Approximate values from a learned model for materials that may not exist

ML-r2SCAN run on C13H9ClN2O2 (P2_1, No. 4) finished: ε_elec from r2SCAN = 3.10
ML-r2SCAN+U and HSE06 run on NbMnBa2O6 (P-1, No. 2) finished: ion-clamped dielectric constant = 4.97
ML-r2SCAN run on Ba2YB2O6Cl (P2_1/m, No. 11) finished: ε_elec from r2SCAN = 3.10
ML-r2SCAN and r2SCAN+rVV10 run on CaGa2Se2S2 (Cccm) finished: ion-clamped dielectric constant = 5.76
ML-r2SCAN run on Cs2PdS2 (P21/m) finished: ε_elec from r2SCAN = 5.29
ML-r2SCAN run on ScAs3O9 (C222_1, No. 20) finished: ε_elec from r2SCAN = 3.09
ML-r2SCAN run on AlIn4CsS8 (P-42m, No. 111) finished: ε_elec from r2SCAN = 4.76
ML-r2SCAN run on Mg3SeNF7 (P3m1, No. 156) finished: ion-clamped dielectric constant = 2.26
ML-HSE06 run on Bi2GeO5 (Immm, No. 71) finished: ion-clamped dielectric constant = 5.26
ML-HSE06 run on Mg5HgS6 (C2/c) finished: ion-clamped dielectric constant = 5.62
ML-HSE06 run on CoCeO3 (Pnma, No. 62) finished: ion-clamped dielectric constant = 6.17
ML-HSE06 run on KRb2Na2InTe4Au2 (P-1, No. 2) finished: ion-clamped dielectric constant = 5.55
ML-r2SCAN+U and HSE06 run on PdNiF6 (R-3, No. 148) finished: ion-clamped dielectric constant = 3.32
ML-HSE06 run on V2Ti2CaTeO10 (C2/c, No. 15) finished: ion-clamped dielectric constant = 4.75
ML-HSE06 run on PdNa2F6 (P321, No. 150) finished: ion-clamped dielectric constant = 2.21
ML-r2SCAN and HSE06 run on MnCa2S4 (P2_1, No. 4) finished: ion-clamped dielectric constant = 7.36
ML-r2SCAN run on SnMgNa2S4 (P2/m, No. 10) finished: ion-clamped dielectric constant = 5.21
ML-r2SCAN and r2SCAN+rVV10 run on TbErAg2Se4 (Cmm2) finished: ion-clamped dielectric constant = 7.83
ML-HSE06 run on Cd6Ca9As10O40 (P2_1/c, No. 14) finished: ion-clamped dielectric constant = 3.07
ML-r2SCAN0 run on Ag7Pd6Cl31 (R-3) finished: ion-clamped dielectric constant = 5.27
ML-HSE06 run on Sr3YBi3O9 (R-3, No. 148) finished: ion-clamped dielectric constant = 4.10
ML-r2SCAN run on HgAg2Ge4TeS6 (I2_12_12_1, No. 24) finished: ε_elec from r2SCAN = 9.2
ML-r2SCAN run on Mg5TeSe3S (P21) finished: ε_elec from r2SCAN = 4.31
ML-HSE06 run on CaBa15Te8O40 (P1, No. 1) finished: ion-clamped dielectric constant = 3.45